Wherever a method is named below, the value is a machine-learned estimate of what it would give, not a calculation or measurement. Some random noise has been added.

We report the ML-estimated hybrid DFT (HSE06) binding energy (positive if they attract) (between neutral defects) for the Sc_Ti–Se_O center in rutile (TiO₂) as about 0.42 eV.
According to ML-estimated hybrid DFT (HSE06), the complex binding energy (positive if bound) for neutral defects for the (Cu$_\text{i}$ + P$_\text{O}$) complex in hafnium silicate (I4$_{1}$/amd) equals 4.8 eV.
The ML-estimated hybrid DFT (HSE06) result for the binding energy (> 0 is attractive) for neutral defects of the Fe<sub>i</sub>–P<sub>As</sub> complex in cubic boron arsenide (F-43m, No. 216) is about 0.94 eV.
Note on a single Ta atom replacing Te and a single Nb atom replacing Te on neighbouring sites in 1L MoTe2: pair binding strength (energy by which the neutral pair lies below its separate neutral constituents) with ML-estimated hybrid DFT (HSE06) is 0.58 eV.
According to ML-estimated hybrid DFT (HSE06), the binding energy (energy released on pairing) for neutral defects for an interstitial Nb atom adjacent to an interstitial vanadium atom in rutile germanium oxide (P4$_{2}$/mnm, No. 136) equals about 0.73 eV.
What does ML-estimated hybrid DFT (HSE06) give for the binding energy (positive if they attract) (between neutral defects) of a pair made of a Ni interstitial defect and an Au interstitial defect in zinc telluride (ZnTe)? 1.3 eV.
According to ML-estimated hybrid DFT (HSE06), the binding energy (positive if they attract) (between neutral defects) for a P–Sr defect pair (P_As–Sr_Ga) in CuAu-type GaInAs2 (ordered alloy) equals 0.3 eV.
ML-estimated hybrid DFT (HSE06) | silicon at the oxygen position next to calcium at the hafnium position in monoclinic HfO2 | binding energy (positive if they attract) (between neutral defects) | 3.3 eV
Evaluating the neutral-pair binding energy for 1L MoSe2 containing the Ni adatom and an adsorbed S atom as nearest neighbours with ML-estimated hybrid DFT (HSE06) gives 2.06 eV.
Evaluating the binding energy (positive if they attract) (between neutral defects) for the N–Pd complex (N_i–Pd_i) in 3C-silicon carbide (F-43m) with ML-estimated hybrid DFT (HSE06) gives 2.5 eV.
This section concerns Au incorporated on the Al sublattice neighboring Ru incorporated on the La sublattice (Au_Al–Ru_La) in rhombohedral AlLaO3, whose binding energy (isolated defects minus complex) for neutral pair from neutral constituents in ML-estimated hybrid DFT (HSE06) is 0.37 eV.
Our ML-estimated hybrid DFT (HSE06) estimate of the binding energy (positive if they attract) (between neutral defects) for a Se–Hf defect pair (Se_N–Hfᵢ) in h-boron nitride (P6₃/mmc) is about 0.95 eV.
